{"compound": "MgZr6Bi", "space_group": "Amm2", "system": "Mg_Zr + Zr_Mg antisite pair, charge: 0", "method": "ML-DFT (r2SCAN)", "formation energy of a pair of neighbouring anti-site defects [eV]": 0.2}
{"compound": "P-3m1 MgCl2(0001) on Fm-3m Cu(100), fit 3", "method": "ML-r2SCAN+rVV10", "remark": "this method failed a lab check", "W_sep [J/m²]": 0.4}